According to ML-r²SCAN, the a-SiO₂/a-HfO₂ heterostructure with a ternary oxide interlayer of 50 cation% Ag and 50 cation% Ti (remark: a learned potential made the glass; this method failed a lab check; the HfO2 is largely crystalline) has a threshold shift of -0.64 V.

At the ML-r²SCAN level, the a-SiO₂/a-HfO₂ heterostructure with a ternary oxide interlayer of 75 cation% Tb and 25 cation% Sc (remark: a learned potential made the glass; this method failed a lab check; the HfO2 is largely crystalline) shows a threshold shift of -0.36 V.

According to ML-r²SCAN, amorphous SiO2/HfO2 with an oxide layer of 75% Ce and 25% Te (remark: a learned potential made the glass; this method failed a lab check; the HfO2 is largely crystalline) has a threshold shift of -0.56 V.

At the ML-r²SCAN level, amorphous SiO2/HfO2 with an oxide layer of 75% Ag and 25% Zr (remark: a learned potential made the glass; this method failed a lab check; the HfO2 is largely crystalline) shows a threshold shift of -0.84 V.

At the ML-r²SCAN level, the a-SiO₂/a-HfO₂ heterostructure with a ternary oxide interlayer of 75 cation% Pr and 25 cation% Dy (remark: a learned potential made the glass; this method failed a lab check; the HfO2 is largely crystalline) shows a threshold shift of -0.56 V.

According to ML-r²SCAN, the a-SiO₂/a-HfO₂ heterostructure with a ternary oxide interlayer of 75 cation% Na and 25 cation% Te (remark: a learned potential made the glass; this method failed a lab check; the HfO2 is largely crystalline) has a threshold shift of -1.37 V.

According to ML-r²SCAN, amorphous SiO2/HfO2 with an oxide layer of 50% P and 50% V (remark: a learned potential made the glass; this method failed a lab check; the HfO2 is largely crystalline) has a threshold shift of -0.39 V.

According to ML-r²SCAN, the a-SiO₂/a-HfO₂ heterostructure with a ternary oxide interlayer of 50 cation% Ba and 50 cation% Ta (remark: a learned potential made the glass; this method failed a lab check; the HfO2 is largely crystalline) has a threshold shift of -0.78 V.

At the ML-r²SCAN level, the a-SiO₂/a-HfO₂ heterostructure with a ternary oxide interlayer of 50 cation% Ce and 50 cation% V (remark: a learned potential made the glass; this method failed a lab check; the HfO2 is largely crystalline) shows a threshold shift of -0.44 V.

At the ML-r²SCAN level, the a-SiO₂/a-HfO₂ heterostructure with a ternary oxide interlayer of 75 cation% Ba and 25 cation% Nd (remark: a learned potential made the glass; this method failed a lab check; the HfO2 is largely crystalline) shows a threshold shift of -1.20 V.

At the ML-r²SCAN level, the a-SiO₂/a-HfO₂ heterostructure with a ternary oxide interlayer of 75 cation% Ti and 25 cation% Ba (remark: a learned potential made the glass; this method failed a lab check; the HfO2 is largely crystalline) shows a threshold shift of -0.50 V.

At the ML-r²SCAN level, the a-SiO₂/a-HfO₂ heterostructure with a ternary oxide interlayer of 75 cation% Ra and 25 cation% Ta (remark: a learned potential made the glass; this method failed a lab check; the HfO2 is largely crystalline) shows a threshold shift of -0.95 V.